Rough figures, taken from calculations and perturbed at random.

For a vertical PtSTe/InSe heterostructure of monolayers (remark: this method failed a lab check: barrier for holes), approximate r²SCAN+rVV10 with HSE06 band edges gives the valence band offset ΔEv (positive if lower in PtSTe) as -2.0 eV.
For reference, the approximate r²SCAN (0/+) donor level above the valence band for F on O's site next to N on O's site in cubic Sc2O3 (Ia-3) is about 1.26 eV.
We report the approximate r²SCAN site energy when replacing phosphorus in the interior of In₀.₅Ga₀.₅P, with the main interface site taken as zero for Se in place of As or P at the interface of In0.5Ga0.5P on GaAs(001) (1.56×10¹⁴ per cm²) as -0.02 eV.
Approximate r²SCAN ΔG_seg at grain boundaries for Sc in the Ir matrix (T = 750 K): -0.39 eV.
